Estimates from a network trained on simulations for possibly hypothetical materials (not first-principles results)

Ti12Nb3Ir6Rh17 (#123) by ML-r2SCAN → shear modulus 92 GPa